{"compound": "SrZn2Ge (strontium zinc germanide)", "space_group": "R-3m", "method": "ML-r2SCAN", "shear modulus G [GPa]": 33.4}
{"compound": "Hf5Ge3 (10-10) deposited on TiSi (001)", "method": "ML-r2SCAN+rVV10", "remark": "this method failed a lab check", "work of separation [J/m^2]": 3.45}
{"compound": "Ca5SrFe4Ga2Si3O21", "space_group": "P2", "method": "ML-r2SCAN+U", "heat of formation [eV/atom]": -2.77}
{"compound": "amorphous Sb22Ge14Se33Te31", "method": "ML-r2SCAN with HSE06's shift", "remark": "a learned potential made the glass; this method failed a lab check", "predicted Tauc bandgap E_g [eV]": 1.00}
{"compound": "Sr0.5Pb0.5Sn0.75Ti0.25O3/PbZr0.25Ti0.75O3 on SrTiO3(001)", "method": "an ML model of a dielectric-dependent hybrid+SOC", "remark": "this method failed a lab check", "E_v(Sr0.5Pb0.5Sn0.75Ti0.25O3) - E_v(PbZr0.25Ti0.75O3) [eV]": -0.29}
{"compound": "InAsP (62.5% P)/InAsP (25% P) heterostructure on In0.25Al0.75Sb(001)", "method": "ML-HSE06+SOC", "remark": "this method failed a lab check", "E_v(InAs0.375P0.625) - E_v(InAs0.75P0.25) [eV]": -0.07}
{"compound": "Ca4PdSe3 (calcium palladium selenide)", "space_group": "R-3m", "method": "ML-r2SCAN", "heat of formation [eV/atom]": -1.83}
{"compound": "I4/mcm TlInSe2(110) on Pn-3m Cu2O(110)", "method": "ML-r2SCAN+rVV10 with HSE06 band edges", "E_v(TlInSe2) - E_v(Cu2O) [eV]": -0.20}
{"compound": "Ag3AsS3 (11-20)/Si (100) heterostructure, lattice match 2", "method": "ML-r2SCAN+rVV10 with HSE06 band edges", "E_v(Ag3AsS3) - E_v(Si) [eV]": -0.14}
{"compound": "Ti2Mn4V3Si12 (titanium manganese vanadium silicide)", "space_group": "Cmm2", "method": "ML-r2SCAN", "shear modulus G [GPa]": 137}
{"compound": "Ga3AlSb4", "space_group": "P-43m", "system": "Pd on Al's site", "method": "ML-DD-RSH-CAM", "remark": "further charges may be stable", "ε(0/-1) − E_v [eV]": 0.32}
{"compound": "Ag (100) contact to ML PdS2", "method": "ML-r2SCAN+rVV10", "unrelaxed W_sep [J/m^2]": 0.80}
{"compound": "Ga3Te4", "space_group": "P-43m", "method": "ML-r2SCAN", "heat of formation [eV/atom]": -0.28}
{"compound": "DyAuS2 (dysprosium gold sulfide)", "space_group": "R-3m", "method": "ML-r2SCAN", "r2SCAN electronic dielectric constant": 5.68}
{"compound": "Ru (10-10) contact to ML GaTe", "method": "ML-r2SCAN+rVV10 with HSE06 band edges", "remark": "this method failed a lab check", "electron barrier height [eV]": 0.83}
{"compound": "Pt (001)/ZrO2-terminated cubic perovskite-type BaZrO3 (001) interface", "method": "ML-r2SCAN+rVV10 with HSE06 band edges", "electron barrier height [eV]": 2.36}
{"compound": "non-crystalline Nb0.51Si0.31Bi0.18Ox", "method": "ML-r2SCAN", "remark": "a learned potential made the glass", "ε_s": 15.2}
{"compound": "Y3BS6", "space_group": "Cmc21", "method": "ML-r2SCAN+rVV10", "heat of formation [eV/atom]": -1.91}
{"compound": "amorphous HfSiO4 covered by Sb3Sr, with 7 interfacial O atoms per nm²", "method": "ML-r2SCAN", "remark": "a learned potential made the glass", "rigid work of separation [J/m^2]": 2.05}
{"compound": "Ni2YbGeAs", "space_group": "I4mm", "method": "ML-r2SCAN", "plasma frequency [eV]": 4.04}
{"compound": "non-crystalline Si0.71Al0.29Ox", "method": "ML-r2SCAN", "remark": "a learned potential made the glass", "formation energy [eV/atom]": -2.94}
{"compound": "Mg2GeS4(100) surface", "space_group": "Pnma", "method": "ML-r2SCAN", "ionization energy [eV]": 6.89}
{"compound": "SrTiO3/BiInO3 heterostructure on CaZr0.5Hf0.5O3(001)", "method": "an ML model of a dielectric-dependent hybrid+SOC", "remark": "this method failed a lab check", "E_v(SrTiO3) - E_v(BiInO3) [eV]": -0.49}
{"compound": "TiTa2N (titanium tantalum nitride)", "space_group": "P4/nmm", "system": "(110)-oriented surface", "method": "an ML model of the study of adsorption in HSE06+D4 (starting from r2SCAN's structures)", "E_ads(H) from HSE06+D4 [eV]": -1.35}
{"compound": "Ba2LaWO6", "space_group": "P422", "method": "ML-r2SCAN+U", "average electron effective mass [m_0]": 1.08}
{"compound": "KZn2BO3Cl2", "space_group": "R32", "system": "Ce replacing Zn, in the growth regime where the defect forms most readily", "method": "ML-r2SCAN with HSE06 band edges", "remark": "further charges may be stable", "E_form (E_F at midgap) [eV]": 1.63}
{"compound": "SrAg2Pd2", "space_group": "I4/mmm", "method": "ML-r2SCAN", "heat of formation [eV/atom]": -0.33}
{"compound": "BaZnSi3O8", "space_group": "P-1", "method": "ML-r2SCAN", "r2SCAN electronic dielectric constant": 2.64}
{"compound": "ordered Li3Se0.5S1.5", "space_group": "C2/m", "method": "ML-HSE06", "high-frequency dielectric constant ε_∞": 3.98}
{"compound": "amorphous Sn42Ti40Ni18 oxide", "method": "ML-r2SCAN+rVV10", "remark": "a learned potential made the glass", "density (d) [g/cm³]": 5.45}
{"compound": "amorphous Cu76Y15Sr9 oxide", "method": "ML-r2SCAN+rVV10", "remark": "a learned potential made the glass", "formation energy [eV/atom]": -1.76}
{"compound": "Hf5Ge3 (0001)/WSe2 (0001)", "method": "ML-r2SCAN+rVV10 with HSE06 band edges", "remark": "this method failed a lab check", "electron barrier height [eV]": 0.53}